compound, space group, system, theory, remark, result
NH4BiO3, Pbcm, -, ML-r²SCAN+rVV10 shifted to the HSE06 gap, -, direct optical absorption onset E_onset at 10 μm⁻¹ 4.88 eV
S3Ni4Sn4, Immm, -, ML-r²SCAN, -, DFT+SOC formation energy -0.30 eV atom⁻¹
"Pnma NdRhO3(100) on R-3m YOF(01-12), fit 2", -, -, ML-r²SCAN+rVV10, -, interface dipole Δ 0.02 eV
YTaO4(001) (P2/c) deposited on Si(111) (Fd-3m), -, -, ML-r²SCAN+rVV10, -, shortest distance across the interface 1.72 Å
Rb3Np4O12, R-3m, -, ML-r²SCAN+U shifted to the HSE06 gap, -, refractive index at 589 nm (E ⊥ c) 2.26
Mg3Ga3Sn, P63/m, -, ML-r²SCAN, -, predicted band gap with SOC 0.00 eV
SrDyAgSe2S, Cmcm, at 300 K, ML-r²SCAN+rVV10, -, phonon frequency below which 50% of the heat is carried 38.0 cm⁻¹
Rb3Ni2PaO6, C2/m, -, ML-r²SCAN+U shifted to the HSE06 gap, -, direct optical absorption onset E_onset at 1 μm⁻¹ 4.80 eV
LaY2CBi, P4/mmm, -, ML-r²SCAN, -, stiffness coefficient c44 39.7 GPa
Cu3OF5, P1, -, ML-r²SCAN, -, theoretical density 5.07 g/cc
YAlSe3, R3m, -, ML-r²SCAN+rVV10, -, average volume per atom 26.7 Å^3/atom
BaCa3Pu4O12, P4_2/mcm, -, ML-r²SCAN shifted to the HSE06 gap, -, Δn(589 nm) 0.049
Ba5Sr5Si3Ge3F, I-42m, -, ML-r²SCAN, -, Poisson ratio 0.241
YInO3(10-10) (P6_3cm) deposited on Ca2SnO4(010) (Pbam), -, -, ML-r²SCAN+rVV10, -, shortest distance across the interface 2.09 Å
Ba2In4Te7S, Pnma, -, ML-r²SCAN+rVV10 shifted to the HSE06 gap, -, long-wavelength Δn 0.173
Hg4Te3Se, I4/mmm, -, ML-r²SCAN+rVV10, -, ρλ 20.9 ×10⁻¹⁶ Ω m²
Ba3Sr3Te5Se, P-1, -, ML-HSE06, -, electronic polarizability 64.8 Å³ per formula unit
zinc dihydride, Pbcn, -, ML-r²SCAN, -, refractive index n 2.18
zinc metatitanate, R3c, Sb substituting for Ti (Sb_{Ti}), ML-r²SCAN with HSE06 band edges, further charges may be stable, (+/0) donor level below the conduction band 0.62 eV
Li2ZnSn, F-43m, -, ML-r²SCAN, -, absorptive part of the interband relative permittivity at 0.5 eV 1.69
SrCaAg2Bi2, P21/m, -, ML-r²SCAN+rVV10, -, ε1 at 633 nm 20.5
La2TiPt3Zn4, P-4m2, -, ML-r²SCAN, -, DFT+SOC formation energy -0.73 eV atom⁻¹
CdHg7Br16, P-1, at 300 K, ML-r²SCAN+rVV10, -, lattice thermal diffusivity 0.280 mm²/s
YAg3Cu, I4mm, -, ML-r²SCAN, -, Poisson ratio 0.399
AgPtO2Br, P2_1/m, -, ML-HSE06, -, predicted band gap with SOC 1.95 eV
Sc6FePt5, Cmmm, -, ML-r²SCAN, -, R at λ = 650 nm 59.2 %
Ta4GeCo, P4/mcc, -, ML-r²SCAN, -, minimum plasma energy ħω_p 2.16 eV
Y2TiRh5B2, P4/mbm, -, ML-r²SCAN, -, absorptive part of the interband relative permittivity at 1 eV 29.8
ReTcSe2S2, P-1, at 300 K, ML-r²SCAN, -, phononic part of the thermal conductivity 25.0 W/mK
TlGeS3, C2/m, at 300 K, ML-r²SCAN+rVV10, -, volumetric heat capacity at constant volume 1.46 MJ/(m³ K)
Mg2LaBiAs, P4/mmm, -, ML-r²SCAN+rVV10, -, DOS(EF) 0.394 per eV per atom
Ba5Ru4O15, P-3c1, -, ML-r²SCAN, -, paramagnetic Curie temperature θp -593 K